Estimates, from a fitted model

# ML-estimated energy of formation [eV atom⁻¹]; ML-estimated compression modulus [GPa]; ML-estimated volume per atom [Å³]; ML-estimated elastic modulus [GPa]
Na2O3Ti (C2/c): -2.69 65 12.99 90
TlSeF5: -1.75 15.9 17.38 18
NiW3Br2Cl18: -0.91 13.1 26.2 20
Cs2SnI5.64Br0.36: -1.09 10.4 44.1 13
magnesium nitride MgN2 (I4122): -0.30 79 11.63 100
LiCsH4MoO5: -1.58 24.8 12.50 32
Ta2Fe3O8: -2.34 161 11.30 150
ClO4Rb3: -1.30 21.9 20.9 22